Within ML-r2SCAN+rVV10, CuBTeSe (P$\bar{1}$) is found to have a predicted electronic band gap of 0.9 eV.
CuMgO2 (No. 166) was studied in ML-r2SCAN, where its predicted electronic band gap equals 0.1 eV.
Within ML-r2SCAN+rVV10, Bi$_6$Re$_2$InHf$_8$C$_6$ (C2/m) is found to have a predicted electronic band gap of 0.0 eV.
Ni$_3$CaP$_7$ (R3m) was studied in ML-r2SCAN, where its predicted electronic band gap equals 0.0 eV.
PtCu$_2$Ho$_2$Ra$_3$O$_{10}$ (C2/m) was studied in ML-r2SCAN (remark: 4f levels left out), where its predicted electronic band gap equals 1.4 eV.
Within ML-r2SCAN+rVV10, Pb$_3$SrS$_4$ (Pm$\bar{3}$m) is found to have a predicted electronic band gap of 0.8 eV.
Y2ZnO4 (Fd-3m) was studied in ML-r2SCANh, where its predicted electronic band gap equals 4.1 eV.
Within ML-r2SCAN, Ga$_4$Ni$_3$GdO$_{12}$ (Im$\bar{3}$) is found to have a predicted electronic band gap of 0.0 eV.